BaSr3Sn2 (space group Pmc21) by ML-DFT-r2SCAN => static dielectric constant 25.2
Li-doped Ir at 750 K by ML-DFT-r2SCAN => free energy of segregation to grain boundaries -0.35 eV
Re(0001)/β-gallia-type Ga2O3(100) by ML-r²SCAN+rVV10 with HSE06 band edges => electron barrier 0.49 eV
Sm3NbSiOsPd (space group Fmmm), (011) surface by ML-DFT-r2SCAN => work function 3.00 eV
CoPd (space group I4_1/amd) by ML-DFT-r2SCAN => shear modulus 67 GPa
trigonal CaMg2Sb2(0001)/cubic InP(111)A heterostructure, coincidence cell 2 by ML-r²SCAN+rVV10 with HSE06 band edges => valence offset (film less substrate) 0.50 eV
IrFe4 (space group I4/m), (231) surface by ML-r²SCAN+rVV10 => surface energy 3.00 J/m2
cubic BaZrO3(100) covered by orthorhombic SiSe2(100) by ML-r²SCAN+rVV10 (remark: this method failed a lab check) => work of separation 0.32 J/m²
In2LiPTe2 (space group I-4m2) by ML-HSEsol (remark: without LO-TO splitting) => highest zone-center phonon 399 cm-1
cubic SrS(100)/cubic CaSe(100) heterostructure by ML-r²SCAN+rVV10 with HSE06 band edges => valence offset (film less substrate) -0.61 eV
TeO2 (space group Pmc21), (110) surface, from the bulk band edges by ML-r²SCAN+rVV10 => ionization potential 6.42 eV
tetragonal HfO2(100)/tetragonal CdZnTe2(001) [zincblende (100)] heterostructure by ML-r²SCAN+rVV10 with HSE06 band edges => valence offset (film less substrate) -3.22 eV
NiAl(110) on Nb2O5(110) (B-type pentoxide structure) by ML-r²SCAN+rVV10 (remark: this method failed a lab check) => work of separation 1.03 J/m²
YbLiFr2Br6 (space group Fm-3m) by ML-DFT-HSE06 => predicted band gap 2.41 eV
HfNi2Ga on ZnSe(001) by ML-DFT-r2SCAN => interface energy 0.28 J/m²
ThTeSe (space group P3m1), (0001) surface by ML-RPBE => adsorption energy of CO by RPBE -0.05 eV
RuNiAlMnF10 (space group Pmn2_1) by ML-r²SCAN+U and HSE06 => electronic permittivity 2.41
In5NiTi6 (space group Cmmm) by ML-DFT-r2SCAN => bulk modulus 105 GPa
Rh5NbMg4 (space group P4/m), (121) surface by ML-DFT-r2SCAN => work function 4.32 eV
Sr(001)/Pb-terminated PbTiO3(100) by ML-r²SCAN+rVV10 (remark: this method failed a lab check) => work of separation 1.05 J/m²
Cs8V3Se12(AsSe4) (space group P1) by ML-r²SCAN+U => bulk modulus 12.2 GPa
Al0.6875Ga0.3125P/AlAs0.75P0.25 on Si0.25Ge0.75(001) by ML-HSE06 + SOC (remark: this method failed a lab check) => hole barrier from the first layer into the second -0.07 eV
Fm-3m CaF2(110) on I-42d MgSiAs2(110), fit 2 by ML-r²SCAN+rVV10 with HSE06 band edges => valence offset (film less substrate) -5.74 eV
a-Si0.75Ba0.17Al0.08O1.392N0.265 by ML-r²SCAN+rVV10 (remark: a learned potential made the glass) => density 3.13 g/cm³